{"formula": "tetragonal ordered Mg0.25Zn0.75S", "sg": "I-42m", "case": "Zn_S", "xc": "ML-hybrid DFT (HSE06)", "remark": "further charges may be stable", "(+1/0) CTL above the VBM [eV]": 2.22}
{"formula": "Na3RuO3", "sg": "I-43m", "case": "Cl on O's site", "xc": "ML-hybrid DFT (HSE06)", "remark": "further charges may be stable", "(+1/0) CTL above the VBM [eV]": 1.19}
{"formula": "rhombohedral Ag3Au5S4", "sg": "R-3m", "case": "Ni_S", "xc": "ML-hybrid DFT (HSE06)", "remark": "further charges may be stable", "(+1/0) CTL above the VBM [eV]": 0.14}
{"formula": "tetragonal Cu2ZnSiS4", "sg": "I-4", "case": "Mn_Zn", "xc": "ML-r2SCAN with HSE06 band edges", "remark": "further charges may be stable", "(+1/0) CTL above the VBM [eV]": 0.11}
{"formula": "Sr2HoTaO6", "sg": "P21/c", "case": "W on Ta's site", "xc": "ML-r2SCAN+rVV10 with HSE06 band edges", "remark": "further charges may be stable; 4f levels left out", "(+1/0) CTL above the VBM [eV]": 4.03}
{"formula": "rhombohedral B6As", "sg": "R-3m", "case": "Se_As", "xc": "ML-hybrid DFT (HSE06)", "remark": "further charges may be stable", "(+1/0) CTL above the VBM [eV]": 2.45}
{"formula": "tetragonal La2V5P5O28", "sg": "I-4", "case": "Va_O", "xc": "ML-hybrid DFT (HSE06)", "remark": "further charges may be stable", "(+1/0) CTL above the VBM [eV]": 3.24}
{"formula": "Cd3MgS4", "sg": "P-43m", "case": "interstitial S", "xc": "ML-r2SCAN with HSE06 band edges", "remark": "further charges may be stable", "(+1/0) CTL above the VBM [eV]": 0.64}
{"formula": "tetragonal ordered Sr0.5Ca0.5Se", "sg": "P4/nmm", "case": "Zr_Ca", "xc": "ML-hybrid DFT (HSE06)", "remark": "further charges may be stable", "(+1/0) CTL above the VBM [eV]": 2.43}
{"formula": "orthorhombic BaMgF4", "sg": "Cmc21", "case": "Se_F", "xc": "ML-r2SCAN with HSE06 band edges", "remark": "further charges may be stable", "(+1/0) CTL above the VBM [eV]": 3.47}
{"formula": "tetragonal ZnGa2SiAs4", "sg": "I-42m", "case": "Al_Zn", "xc": "ML-hybrid DFT (HSE06)", "remark": "further charges may be stable", "(+1/0) CTL above the VBM [eV]": 1.70}
{"formula": "CsAg5Te3", "sg": "P42/mnm", "case": "Sr on Ag's site", "xc": "ML-hybrid DFT (HSE06)", "remark": "further charges may be stable", "(+1/0) CTL above the VBM [eV]": 0.49}
{"formula": "monoclinic ordered Sr0.2Ca0.8O", "sg": "C2/m", "case": "N_O", "xc": "ML-hybrid DFT (HSE06)", "remark": "further charges may be stable", "(+1/0) CTL above the VBM [eV]": 1.04}
{"formula": "Ca6TcO8", "sg": "Fm-3m", "case": "O vacancy", "xc": "ML-r2SCAN with HSE06 band edges", "remark": "further charges may be stable", "(+1/0) CTL above the VBM [eV]": 2.24}
{"formula": "Ba2Mg3F10", "sg": "C2/m", "case": "interstitial Mg", "xc": "ML-r2SCAN with HSE06 band edges", "remark": "further charges may be stable", "(+1/0) CTL above the VBM [eV]": 8.32}
{"formula": "Al4SiC2", "sg": "Fd-3m", "case": "interstitial Si", "xc": "ML-hybrid DFT (HSE06)", "remark": "further charges may be stable", "(+1/0) CTL above the VBM [eV]": 0.71}